Throughout this document, values are a machine-learned model's estimates of what the named functional would produce, not calculations or measurements. Some random noise has been added.

For an interface between NbGe2 and Si(111) containing the Al_i defect (remark: an idealized interface), the bulk-to-interface segregation energy at the estimated r2SCAN level of theory is -3.0 eV.
For the Ga-on-Si substitution in the interfacial region of amorphous TiO2/Si(001) (remark: an idealized interface; a learned potential made the glass), estimated r2SCAN gives the segregation energy (minimum dopant energy over interface sites minus its energy within the semiconductor) as about -0.3 eV.
For Ga on a host lattice site at the junction of amorphous La0.6Al0.4O1.5 and Ge(001) (remark: an idealized interface; a learned potential made the glass), the estimated r2SCAN best-site segregation energy is about -0.40 eV.
Here the best-site segregation energy for an interstitial H atom at the boundary between Ge(111) and a film of TiGe2 (remark: an idealized interface) is given by estimated r2SCAN as -0.8 eV.
With exchange and correlation described by estimated r2SCAN, the interfacial segregation energy for one Zn atom in place of a host Si atom in the interfacial region of V3Si/SiGe(110) (remark: an idealized interface) is about -1.0 eV.
Property: solute segregation energy (energy with the dopant at its preferred interface site less that with it in the semiconductor); system: the P-on-Si substitution located at the Si(001)/ZrNi2Si2 boundary (remark: an idealized interface); estimated r2SCAN value: -0.86 eV.
Estimated r2SCAN segregation energy for an interstitial W atom at the boundary between Si(001) and a film of amorphous Hf0.6Mg0.4O1.6 (remark: an idealized interface; a learned potential made the glass): 0.18 eV.
Within the estimated r2SCAN approximation, the dopant segregation energy (positive if the dopant prefers the semiconductor interior to every interface site) for a substitutional N atom at the interface of PdAs2 on Si(001) (remark: an idealized interface) takes the value -2.2 eV.
Estimated r2SCAN predicts the segregation energy per atom (most stable interface position minus a position inside the semiconductor) for the Pd5B2/Si(111) interface with Cl at an interstitial site (remark: an idealized interface) to be -3.2 eV.
Applied to Ti at an interstitial site at the Y5Ge3/Ge(111) interface (remark: an idealized interface), estimated r2SCAN gives the best-site segregation energy as -2.58 eV.
Density functional theory with estimated r2SCAN puts the interface segregation energy (lowest-energy interface site minus semiconductor bulk site) for C on the Si sublattice at the ZrGe2/SiGe(001) interface (remark: an idealized interface) at 0.4 eV.
Note on the ErSi (CrB type)/Ge(001) interface with a single Fe interstitial (remark: an idealized interface): segregation energy per dopant atom with estimated r2SCAN is -2.6 eV.
Based on estimated r2SCAN, the segregation energy (best interface site versus semiconductor bulk, negative values favour pile-up) for an extra Hf atom between lattice sites located at the Ge(111)/Ta (bcc) boundary (remark: an idealized interface) is estimated at -2.28 eV.
Q: What is the estimated r2SCAN dopant segregation energy (positive if the dopant prefers the semiconductor interior to every interface site) for Sn substituting for Si at the buried interface of MoNi4-covered Si(111) (remark: an idealized interface)? A: -0.3 eV.
The table lists the estimated r2SCAN dopant segregation energy (positive if the dopant prefers the semiconductor interior to every interface site) for an interstitial C atom sitting between the V3Si (A15) film and the Ge(001) surface (remark: an idealized interface) as -3.13 eV.
